Properties predicted by machine learning for known or invented materials:

When NdLiGeSe₄ (P2₁) is calculated with ML-r²SCAN and r²SCAN+rVV10, the ε(0) is 12.1. We ran ML-r²SCAN and r²SCAN+rVV10 on Mg3BeTe4 (Pmn21) and found that its ε(0) is 7.8. We ran ML-DFT-r2SCAN on Ca3CoON2 (P4/mmm) and found that its ε(0) is 15.7. We ran ML-DFT-r2SCAN on ordered MgSe₀.₈Te₀.₂ (Immm) and found that its ε(0) is 19.4. When FeLa₆Ge₂S₁₄ (P3) is calculated with ML-r²SCAN and r²SCAN+rVV10, the ε(0) is 16.9. We ran ML-r²SCAN+U and HSE06 on MoBiO₄ (Pbcn) and found that its ε(0) is 51.8. When AmFr₂F₆ (P3̄m1) is calculated with ML-DFT-r2SCAN, the ε(0) is 7.8. We ran ML-r²SCAN and r²SCAN+rVV10 on Ca₃Te₂Se (P3̄m1) and found that its ε(0) is 11.2. We ran ML-r²SCAN and r²SCAN+rVV10 on KNdS2 (R-3m) and found that its ε(0) is 11.8. When Zn₃Zr₂Rb₃P₃O₁₆ (P1̄) is calculated with ML-DFT-r2SCAN, the ε(0) is 9.3. We ran ML-DFT-r2SCAN on LaAlO3 (Pm-3m) and found that its ε(0) is 33.4. When RuSrTeO₆ (C2) is calculated with ML-r²SCAN and HSE06, the ε(0) is 10.8. When SnScSr₂Si₂O₁₀ (P1̄) is calculated with ML-DFT-HSE06, the ε(0) is 11.7. When Na2AsF5 (P212121) is calculated with ML-DFT-r2SCAN, the ε(0) is 5.83. We ran ML-DFT-r2SCAN on Sr₃NaSbO₆ (R3̄c) and found that its ε(0) is 11.6. When Cu₂B₂O₅ (P1̄) is calculated with ML-r²SCAN+U and HSE06, the ε(0) is 6.36. We ran ML-r²SCAN+U+rVV10 and HSE06 on Bi₂FeO₇Se₂Br₃ (P2₁/m) and found that its ε(0) is 23.3. When BaMnSbF (P4/nmm) is calculated with ML-PBEsol+U, the ε(0) is 14.5. When WCoCuO₆ (P312) is calculated with ML-PBEsol+U, the ε(0) is 42.3. We ran ML-B3LYP on Zr₂PbO₆ (P3̄1m) and found that its ε(0) is 27.5. When GaO₂N₂H₄F (P1̄) is calculated with ML-r²SCAN and r²SCAN+rVV10, the ε(0) is 5.23. We ran ML-r²SCAN and r²SCAN+rVV10 on yttrium sesquisulfide (Y₂S₃) (Fddd) and found that its ε(0) is 13.6. When HfMg6Be12C4N8 (R3m) is calculated with ML-DFT-r2SCAN, the ε(0) is 18.1. When ordered SnSe₁.₅S₀.₅ (Pna2₁) is calculated with ML-r²SCAN+rVV10 and HSE06, the ε(0) is 14.0.